Predictions of a model fitted to DFT for possibly hypothetical materials.

| Formula | Space group | Method | Remark | ω_max(Γ) [1/cm] |
|---|---|---|---|---|
| Li2PbO2 | Pbcn | ML-DFT (r2SCAN) | without LO-TO splitting | 628 |